Estimates, from a fitted model

Columns: ML-estimated Debye temperature θ_D [K]; ML-estimated Young's modulus [GPa]; ML-estimated formation energy [eV atom⁻¹]; ML-estimated atomic volume Ω [Å³ per atom]; ML-estimated highest phonon frequency [cm⁻¹]
YGeO3 (#162): 454, 140, -2.92, 14.21, 760
V0.57Ta0.43 intermetallic: 280, 130, -0.07, 15.71, 320
CuTaPSe6: 180, 35, -0.43, 24.5, 430
SnHgAs2: 202, 62, -0.03, 27.5, 230
Cr7Sn3: 347, 130, 0.02, 15.15, 270
LaCu2Pr2W2O4 (#139): 292, 150, -1.96, 15.72, 530
Sc5Co24: 413, 180, -0.21, 12.92, 320